## InGaAs₂ with an a-Al₀.₉Si₀.₁O₀.₉₄N₀.₄ overlayer
ML-r2SCAN with hybrid band edges results
remark: a learned potential made the glass; this method failed a lab check
conduction band offset (CBO, barrier for electrons): 2.8 eV

## 4H-SiC with an a-Zr₀.₇Ti₀.₃O₂ overlayer
ML-r2SCAN with hybrid band edges results
remark: a learned potential made the glass; this method failed a lab check
conduction band offset (CBO, barrier for electrons): 0.0 eV

## amorphous Ti0.7Nb0.3O2.15 on Si
ML-r2SCAN with hybrid band edges results
remark: a learned potential made the glass; this method failed a lab check
conduction band offset (CBO, barrier for electrons): 0.1 eV

## 1L-MoSe₂ with an a-Al₀.₆Ho₀.₄O₁.₅ overlayer
ML-r2SCAN with hybrid band edges results
remark: a learned potential made the glass; this method failed a lab check; 4f levels left out
conduction band offset (CBO, barrier for electrons): 2.4 eV

## 4H-SiC with an a-La₀.₉Ti₀.₁O₀.₉₄N₀.₄ overlayer
ML-r2SCAN with hybrid band edges results
remark: a learned potential made the glass; this method failed a lab check
conduction band offset (CBO, barrier for electrons): -0.3 eV

## GaN with an a-Ba₂La₂O₅ overlayer
ML-r2SCAN with hybrid band edges results
remark: a learned potential made the glass; this method failed a lab check
conduction band offset (CBO, barrier for electrons): 1.2 eV

## amorphous Y0.6Hf0.4O1.24N0.31 on Si
ML-r2SCAN with hybrid band edges results
remark: a learned potential made the glass; this method failed a lab check
conduction band offset (CBO, barrier for electrons): 1.4 eV

## 4H-SiC with an a-Y₀.₈Pr₀.₂O₁.₅ overlayer
ML-r2SCAN with hybrid band edges results
remark: a learned potential made the glass; this method failed a lab check; 4f levels left out
conduction band offset (CBO, barrier for electrons): -0.1 eV

## 4H-SiC with an a-Ho₀.₈Ga₀.₂O₁.₅ overlayer
ML-r2SCAN with hybrid band edges results
remark: a learned potential made the glass; this method failed a lab check; 4f levels left out
conduction band offset (CBO, barrier for electrons): -0.1 eV

## amorphous Ti0.5Y0.5O1.07N0.46 on GaN
ML-r2SCAN with hybrid band edges results
remark: a learned potential made the glass; this method failed a lab check
conduction band offset (CBO, barrier for electrons): 0.7 eV

## Si with an a-B₂Ti₂O₇ overlayer
ML-r2SCAN with hybrid band edges results
remark: a learned potential made the glass; this method failed a lab check
conduction band offset (CBO, barrier for electrons): 0.7 eV

## Ge with an a-Sn₀.₇Ta₀.₃O₂.₁₅ overlayer
ML-r2SCAN with hybrid band edges results
remark: a learned potential made the glass; this method failed a lab check
conduction band offset (CBO, barrier for electrons): 0.3 eV

## 1L-WSe₂ with an a-Al₀.₇Zr₀.₃O₁.₂N₀.₃ overlayer
ML-r2SCAN with hybrid band edges results
remark: a learned potential made the glass; this method failed a lab check
conduction band offset (CBO, barrier for electrons): 1.2 eV

## 1L-MoTe₂ with an a-Nb₂O₅ overlayer
ML-r2SCAN with hybrid band edges results
remark: a learned potential made the glass; this method failed a lab check
conduction band offset (CBO, barrier for electrons): -0.3 eV

## amorphous Mg2Y2O5 on Si
ML-r2SCAN with hybrid band edges results
remark: a learned potential made the glass; this method failed a lab check
conduction band offset (CBO, barrier for electrons): 1.6 eV

## 4H-SiC with an a-AlInO₃ overlayer
ML-r2SCAN with hybrid band edges results
remark: a learned potential made the glass; this method failed a lab check
conduction band offset (CBO, barrier for electrons): -1.4 eV